Machine-learning estimates, not calculations

- molybdenum (110)/lanthanum tantalate (100): ML-r2SCAN+rVV10 (remark: this method failed a lab check: work of separation) W_sep 1.3 J/m2
- Fm-3m HgF2(110) on Fm-3m CdO(100): ML-r2SCAN+rVV10 W_sep 1 J/m2
- copper zinc germanium sulfide (110)/cuprous oxide (110): ML-r2SCAN+rVV10 W_sep 1.3 J/m2
- P63/mmc GaSe(0001) on I4/mmm Cs2HgO2(101): ML-r2SCAN+rVV10 W_sep 0.2 J/m2
- nickel (111)/calcite-type calcium carbonate (10−14): ML-r2SCAN+rVV10 (remark: this method failed a lab check: a work of adhesion's change between two substrates) W_sep 0.9 J/m2
- NdCd (111)/barium sulfide (100): ML-r2SCAN+rVV10 (remark: this method failed a lab check: work of separation) W_sep 0.9 J/m2
- AgScO2 (0001)/strontium orthovanadate (0001): ML-r2SCAN+rVV10 W_sep 1.4 J/m2
- platinum ditelluride (0001)/cadmium bromide (0001) [4H polytype]: ML-r2SCAN+rVV10 (remark: this method failed a lab check: work of separation) W_sep 0.3 J/m2